* I4/mmm K2MgH4(001) on Cmce Ba2PdF6(100): ML-r²SCAN+rVV10 with HSE06 band edges valence offset (film less substrate) 2.0 eV
* interface between Ti3Nb and a-ZrO2, with 7 interfacial O atoms per nm²: ML-r²SCAN (remark: a learned potential made the glass; this method failed a lab check) effective work function 3.7 eV
* CdGa3ON3 (space group P1), indium dopant on a cadmium site (InCd): ML-HSE (remark: further charges may be stable) transition level above valence band (+1/0) 2.1 eV
* Mg3Ga2Sb5Se11S2(310) slab (space group Im-3): ML-r²SCAN+rVV10 ionization potential 5.3 eV
* P42/mnm IrO2(100) on P42/nmc HfO2(101): ML-r²SCAN+rVV10 with HSE06 band edges (remark: this method failed a lab check) electron barrier 3.6 eV
* Na3La2Y3I12O40 (space group P21/m): ML-r²SCAN and r²SCAN+rVV10 static permittivity 12
* non-crystalline Ge12Si14As17Te48Se9 (at.%): ML-r²SCAN+D3 (remark: a learned potential made the glass) estimated gap without tail states 1.2 eV
* CuInW2O8 (space group C2/c), neutral oxygen vacancy (VO), O-rich conditions: ML-r²SCAN defect formation energy 4.4 eV
* LaSF(001) slab (space group P4/nmm), from the bulk band edges: ML-HSE ionization potential 7.0 eV
* LaV3O9 (space group P21/m), Ru on V's site: an ML model of the study of a defect (r²SCAN, against HSE06's band edges) (remark: further charges may be stable) defect's formation energy in mid-gap, under the growth that favours it 1.8 eV
* LaPd4B (space group P6/mmm): ML-r²SCAN shear modulus 54 GPa
* ZnY2TeSe3 (space group P1), tellurium-on-selenium antisite (TeSe), growth conditions most conducive to defect formation: ML-r²SCAN+rVV10 with HSE06 band edges (remark: further charges may be stable) formation energy with Fermi level in mid gap 0.1 eV
* Ho2Fe4PtAu3 (space group P4/nmm), neutral iron vacancy (VFe), Fe-rich conditions: ML-r²SCAN defect formation energy 0.8 eV
* Lu3C2 (space group P-3m1), (01-12) surface: ML-r²SCAN+rVV10 surface energy 1.3 J/m²
* non-crystalline Si9As25Te66 (at.%): ML-HSE (remark: a learned potential made the glass) estimated gap without tail states 1.4 eV
* P4/nmm NdOCl(001) grown on I41/a HfGeO4(001): ML-r²SCAN+rVV10 with HSE06 band edges (remark: 4f levels left out) valence offset (film less substrate) 0.9 eV
* amorphous TiZnO3 on GaN: ML-r²SCAN with hybrid band edges (remark: a learned potential made the glass; this method failed a lab check) electron barrier 1.0 eV
* C8H12BrN3O3Se (space group P21): ML-r²SCAN+rVV10 hole mass 7 m_e
* Ca2WMoO6 (space group C2/m): ML-r²SCAN+U bulk modulus 176 GPa
* Rh(111)–Ti-terminated CaTiO3(010) interface: ML-r²SCAN+rVV10 (remark: this method failed a lab check) work of separation 1.7 J/m²
* Tl(0001)–VC(001) interface: ML-r²SCAN+rVV10 (remark: this method failed a lab check) work of separation 1.0 J/m²
* Ru15Mn (space group Pm-3m): ML-r²SCAN energy of formation 0.1 eV per atom
* ZnInGaO4 (space group Cmcm), nitrogen dopant on an oxygen site (NO): ML-HSE (remark: further charges may be stable) transition level above valence band (0/-1) 1.1 eV
* Hg0.6875Zn0.3125Se0.125Te0.875/Hg0.375Cd0.625S0.3125Te0.6875, strained to CdTe (110): ML-HSE06 + SOC (remark: this method failed a lab check) electron barrier from the first layer into the second 0.1 eV
* Fm-3m Cs2PtCl6(110) with a R-3m RbErO2(10-14) overlayer: ML-r²SCAN+rVV10 (remark: this method failed a lab check) work of separation 0.3 J/m²
* Cu3Au(111) on C(111) (diamond structure): ML-r²SCAN+rVV10 with HSE06 band edges electron barrier 3.8 eV
* I-43d Y2C3(110) on P3221 SiO2(01-11): ML-r²SCAN+rVV10 (remark: this method failed a lab check) work of separation 2.4 J/m²
* La3HgAlS7 (space group Cm): ML-r²SCAN hole mass 1.6 m_e
* RbAuBr2 (space group C2/c): ML-r²SCAN+rVV10 energy of formation -1.1 eV per atom
* In0.8125Ga0.1875As0.1875P0.6875Sb0.125/In0.3125Al0.6875As on Zn0.75Cd0.25Se(001): ML-HSE06 + SOC (remark: this method failed a lab check) hole barrier from the first layer into the second 0.4 eV
* B (space group Pnnm), beryllium substitutional (BeB): ML-HSE (remark: further charges may be stable) transition level above valence band (0/-1) 0.9 eV
* Pd impurity in Ta at T = 650 K: ML-r²SCAN free energy of segregation to grain boundaries -0.5 eV